# Output of a DFT surrogate for real and hypothetical materials

Q: What does ML-HSE06 give for V on Zn's site in Zn2TeSe (I-42d) (remark: further charges may be stable)?
A: The transition level above valence band (+1/0) is 0.90 eV.

Q: What does ML-DD-RSH-CAM give for Sb_Ge in Ag₂GeS₃ (Cmc2₁) (remark: further charges may be stable)?
A: The transition level above valence band (+1/0) is 0.97 eV.

Task: estimate the ML-HSE06 result for S on P's site in ZnP4 (P41212) (remark: further charges may be stable).
Answer: transition level above valence band (+1/0) 1.19 eV

Task: estimate the ML-HSE06 result for Mn on Y's site in YTaO4 (I41/amd) (remark: further charges may be stable).
Answer: transition level above valence band (+1/0) 0.85 eV

Task: estimate the ML-r2SCAN with HSE06 band edges result for Mgᵢ in dimagnesium germanide (Fm3̄m) (remark: further charges may be stable).
Answer: transition level above valence band (+1/0) 0.47 eV

Task: estimate the ML-HSE06 result for Cl on O's site in BaWO4 (P4/nbm) (remark: further charges may be stable).
Answer: transition level above valence band (+1/0) 3.67 eV

Task: estimate the ML-DD-RSH-CAM result for Sr_Ag in silver(I) orthoborate (R3̄c) (remark: further charges may be stable).
Answer: transition level above valence band (+1/0) 2.91 eV

Q: What does ML-HSE06 give for I_Te in stannous telluride (Pnma) (remark: further charges may be stable)?
A: The transition level above valence band (+1/0) is 0.47 eV.